Machine-learning estimates, not calculations

BeO, N_i^+1, wurtzite
functional: ML-estimated HSE06
migration barrier: 2.45 eV

h-BN in P63/mmc, Si substituting for N as a nearest neighbour of substitutional Ti on the B site
functional: surrogate HSE06
pair binding energy at total charge +2: -0.07 eV

4H-SiC, Zr-for-Si substitution neighboring an interstitial vanadium atom
functional: ML-estimated HSE
association energy (isolated defects minus complex) for (Zr_Si–vanadium_i)••• formed from Zr_Si× + vanadium_i•••: 0.63 eV

germanium, complex of a Cu interstitial and a F interstitial
functional: surrogate HSE06
binding energy with the Fermi level at the conduction band's bottom: 0.46 eV

HfZrO4 in Pc, Na_Zr-V_Hf pair, an ordered alloy
functional: estimated HSE06
remark: shallow levels aren't counted
position of the -4/-5 level above the VBM: 2.24 eV

wurtzite AlN in P63mc, C_i-H_i complex
functional: ML-HSE06
binding energy for E_F pinned at mid-gap: 1.79 eV

monoclinic ZrO2, interstitial Co next to interstitial O
functional: ML-predicted HSE06
binding energy for E_F pinned at the host's own trapped hole's level: -1.29 eV

In2O3 in Ia-3, W interstitial with charge +6, bixbyite
functional: ML-r2SCAN
migration barrier: 1.8 eV

β-Si3N4, substitutional yttrium on the silicon sublattice paired with a vacancy on the silicon site
functional: surrogate HSE06
association energy for Y_Si(0) + v_Si(0) → Y_Si–v_Si(0): 2.53 eV

hexagonal GeO2, Fe on the Ge sublattice paired with Br at a site normally held by O at nearest-neighbour distance
functional: ML-predicted HSE06
defect-pair binding energy for Br_O(0) + Fe_Ge(-1) → Br_O–Fe_Ge(-1): 1.04 eV

bixbyite Sc2O3, single Fe interstitial and a vacancy left by a missing O atom side by side
functional: ML-predicted HSE06
association energy for v_O(-1) + Fe_i(-1) → v_O–Fe_i(-2): 1.18 eV

monoclinic Ga2O3, Ca-on-Ga substitution paired with one Sn atom in place of a host Ga atom at nearest-neighbour distance
functional: ML-HSE06
remark: shallow levels aren't counted
transition level above valence band (+1/0): 0.48 eV

InP in F-43m, diffusing N interstitials carrying total charge -1, zinc-blende
functional: surrogate r2SCAN
migration barrier: 1.59 eV

wurtzite GaN, interstitial gallium beside a missing nitrogen atom
functional: ML-HSE06
reaction energy gain for v_N(-1) + Ga_i(+1) → v_N–Ga_i(0): 3.38 eV

cubic BAs, Ti atom occupying a B site next to a Ni atom at an interstitial site
functional: ML-HSE06
complex binding energy for total charge 0: 0.26 eV

tetragonal SrTiO3, interstitial Bi [+5]
functional: estimated HSE06
migration barrier: 2.5 eV

zircon, ZrSiO4, nearest-neighbor pair of substitutional silver on the zirconium sublattice and silver substituting for silicon
functional: ML-HSE06
binding energy (positive if they attract) (Ag_Si(-3) + Ag_Zr(-3) → Ag_Si–Ag_Zr(-6)): -1.92 eV

α-quartz SiO2, C at a site normally held by O and the O interstitial on neighbouring sites
functional: ML-predicted HSE06
remark: shallow levels aren't counted
ε(-2/-4) − E_V: 7.21 eV

polar orthorhombic HfO2, As on Hf's site next to interstitial Co
functional: estimated HSE06
equilibrium binding energy at the conduction band's bottom: 0.6 eV

A-La2O3, defect pair of O-site C and vanadium in an interstitial position
functional: ML-predicted HSE06
remark: shallow levels aren't counted
(+8/+7) level relative to the valence band maximum: 2.09 eV

TiO2 in I41/amd, +1 state of Mn atom at an interstitial site, anatase
functional: ML-predicted HSE06
migration barrier: 0.95 eV

rock-salt MgO, complex of an extra, interstitial F atom and a Li interstitial
functional: ML-estimated HSE06
remark: shallow levels aren't counted
E(+2/+1) − E_VBM: 0.27 eV

zinc-blende ZnSe in F-43m, Co_i defect directly beside substitutional Ba on the Zn site
functional: surrogate HSE06
binding energy evaluated at the valence band's top: 0.11 eV

Si2N2O in Cmc21, substitutional F on the N site immediately neighbouring the O_i defect
functional: ML-HSE06
neutral binding energy: 5.4 eV